Estimates for ideal, clean interfaces

a film of monoclinic Ni₃Sn₄(001) on cubic PbTe(110) was studied in surrogate r2SCAN+rVV10 (remark: this method failed a lab check: work of separation), where its work of separation equals 0.9 J/m².

Within surrogate r2SCAN+rVV10, P4/nmm SrHCl(001) on Pna21 BiInO3(010) is found to have a work of separation of 0.4 J/m².

Within surrogate r2SCAN+rVV10, a film of cubic LaCd(111) on rhombohedral Bi₄Se₃(0001) is found to have a work of separation of 2.6 J/m².

Li(110) on V-ended VB2(0001) (aluminium diboride structure) was studied in surrogate r2SCAN+rVV10 (remark: this method has passed no lab check, and failed one on pairs that react), where its work of separation equals 2.1 J/m².

a film of hexagonal InGaO₃(0001) on cubic PbS(110) was studied in surrogate r2SCAN+rVV10, where its work of separation equals 0.6 J/m².

Within surrogate r2SCAN+rVV10, Pb(001) bonded to Si₃N₄(0001) (β-silicon nitride type) (remark: this method failed its lab check) is found to have a work of separation of 0.7 J/m².

P-3m1 Co2AlSi2(0001) on P63/mmc Co(10-11) was studied in surrogate r2SCAN+rVV10, where its work of separation equals 3.9 J/m².

a film of orthorhombic LaInO₃(001) on orthorhombic BaZnF₄(010) was studied in surrogate r2SCAN+rVV10, where its work of separation equals 1.1 J/m².

Within surrogate r2SCAN+rVV10, a film of rhombohedral Bi₂GeTe₄(0001) on trigonal TiS₂(0001) is found to have a work of separation of 0.3 J/m².

a film of TiSi₂(111) [Fddd] on rock-salt InTe(110) was studied in surrogate r2SCAN+rVV10, where its work of separation equals 0.9 J/m².

Within surrogate r2SCAN+rVV10, Pnma ZrPtGe(001) on C2/c Y2SiO5(11-1) (remark: this method failed a lab check: work of separation) is found to have a work of separation of 1.2 J/m².

Within surrogate r2SCAN+rVV10, a film of cubic LaPb₃(110) on orthorhombic SrHfO₃(001) (remark: this method failed a lab check: work of separation) is found to have a work of separation of 1.1 J/m².

Al(001) bonded to rutile-structured MgF₂(110) was studied in surrogate r2SCAN+rVV10 (remark: this method failed a lab check: a work of adhesion's change between two substrates), where its work of separation equals 0.4 J/m².

R-3m KNdTe2(0001) on P63/mmc GaS(0001) was studied in surrogate r2SCAN+rVV10, where its work of separation equals 0.2 J/m².

Os(0001) bonded to molybdenum disilicide-structured MoSi₂(110) was studied in surrogate r2SCAN+rVV10 (remark: this method has passed no lab check, and failed one on pairs that react), where its work of separation equals 4.8 J/m².

a film of orthorhombic TiSi(210) on orthorhombic BaBr₂(100) was studied in surrogate r2SCAN+rVV10 (remark: this method failed a lab check: work of separation), where its work of separation equals 0.6 J/m².

a film of orthorhombic SrSnO₃(010) on cubic GaP(100) was studied in surrogate r2SCAN+rVV10, where its work of separation equals 1.5 J/m².

Within surrogate r2SCAN+rVV10, a film of orthorhombic Ni₂Ge(100) on tetragonal TiAl₃(112) is found to have a work of separation of 3.2 J/m².

Within surrogate r2SCAN+rVV10, a film of cubic TiIr₃(100) on rutile IrO₂(110) is found to have a work of separation of 4.2 J/m².

Within surrogate r2SCAN+rVV10, a film of CsCl-type PrHg(110) on bcc Nb(110) is found to have a work of separation of 2.6 J/m².

Fm-3m Ar(111) on C2/c LuNbO4(22-1) was studied in surrogate r2SCAN+rVV10, where its work of separation equals 0.2 J/m².

Within surrogate r2SCAN+rVV10, a film of hexagonal Zn(0001) on rhombohedral LaCuO₃(101̄4) is found to have a work of separation of 1.9 J/m².

Pm-3m ZrIr3(111) on R-3 ZnPtF6(01-12) was studied in surrogate r2SCAN+rVV10 (remark: this method failed a lab check: work of separation), where its work of separation equals 1.5 J/m².

Within surrogate r2SCAN+rVV10, I-42d CaGeN2(110) on I41/amd TiO2(101) is found to have a work of separation of 1.1 J/m².